These calculated values have been blurred a little, so none is exact

We ran approximate HSE06 hybrid DFT on the titanium-nitrogen pair (TiHf–NO) in polar orthorhombic HfO2 [Pca2_1, orthorhombic] (remark: some electrons of N_O–Ti_Hf(-6) may be the host's own; N_O–Ti_Hf(-6) may not be converged) and found that its binding energy (positive if they attract) (N_O(-1) + Ti_Hf(-2) + 3 e⁻ → N_O–Ti_Hf(-6)) is -0.09 eV.

We ran approximate HSE06 hybrid DFT on the zinc-carbon pair (ZnAl–CO) in sapphire (Al2O3) (remark: C_O–Zn_Al(-3) has rearranged away from the named sites) and found that its binding energy (positive if they attract) (C_O(-2) + Zn_Al(-1) → C_O–Zn_Al(-3)) is -0.33 eV.